- LaF3 (lanthanum fluoride) in No. 221: ML-r2SCAN + SOC valence-band spin-splitting coefficient α 0.0000 eV Å
- Ba10 O6 S9 in No. 1: ML-r2SCAN + SOC valence-band spin-splitting coefficient α 0.0708 eV Å
- Al3 Cs3 O1 Se5 in No. 2: ML-r2SCAN + SOC valence-band spin-splitting coefficient α 0.0000 eV Å
- C6H4N4Cd in No. 60: ML-r2SCAN + SOC valence-band spin-splitting coefficient α 0.0000 eV Å
- Ac4 O12 Ti3 in No. 148: ML-r2SCAN + SOC valence-band spin-splitting coefficient α 0.0000 eV Å
- Al1 F1 Te1 in No. 58: ML-r2SCAN + SOC valence-band spin-splitting coefficient α 0.0000 eV Å
- As1 Ba1 H1 O5 Zn1 in No. 62: ML-r2SCAN + SOC valence-band spin-splitting coefficient α 0.0000 eV Å
- Ba2 Ga1 Li1 Te4 in No. 11: ML-r2SCAN + SOC valence-band spin-splitting coefficient α 0.0000 eV Å
- Cs3TaNbSnSeO7 in P-1: ML-r2SCAN + SOC valence-band spin-splitting coefficient α 0.0000 eV Å
- Li3GaF6 (lithium hexafluorogallate) in No. 15: ML-r2SCAN + SOC valence-band spin-splitting coefficient α 0.0000 eV Å
- Ag1 Al3 P2 Te2 in No. 115: ML-r2SCAN + SOC valence-band spin-splitting coefficient α 0.1115 eV Å
- Li3 P4 in No. 167: ML-r2SCAN + SOC valence-band spin-splitting coefficient α 0.0000 eV Å
- Co1 Na5 O2 Se1 in No. 123: ML-r2SCAN + SOC valence-band spin-splitting coefficient α 0.0000 eV Å
- C13H10Br2O2PdS in No. 2: ML-r2SCAN + SOC valence-band spin-splitting coefficient α 0.0000 eV Å
- Al(OH)3 in R-3: ML-r2SCAN + SOC valence-band spin-splitting coefficient α 0.0000 eV Å
- Al3 H9 O9 S9 Te4 in No. 148: ML-r2SCAN + SOC valence-band spin-splitting coefficient α 0.0000 eV Å
- At1 Cl1 F8 K10 in No. 12: ML-r2SCAN + SOC valence-band spin-splitting coefficient α 0.0000 eV Å
- As2 Ca3 F1 in No. 15: ML-r2SCAN + SOC valence-band spin-splitting coefficient α 0.0000 eV Å
- C8H8CdN4O2 in No. 15: ML-r2SCAN + SOC valence-band spin-splitting coefficient α 0.0000 eV Å
- C36H16I4O2 in No. 2: ML-r2SCAN + SOC valence-band spin-splitting coefficient α 0.0000 eV Å
- Ba2Ca7F18 in P-1: ML-r2SCAN + SOC valence-band spin-splitting coefficient α 0.0000 eV Å
- KGaAs in C2/m: ML-r2SCAN + SOC valence-band spin-splitting coefficient α 0.0000 eV Å
- As1 Cr1 Se3 in No. 62: ML-r2SCAN + SOC valence-band spin-splitting coefficient α 0.0000 eV Å
- Sb2S3 in C2/m: ML-r2SCAN + SOC valence-band spin-splitting coefficient α 0.0000 eV Å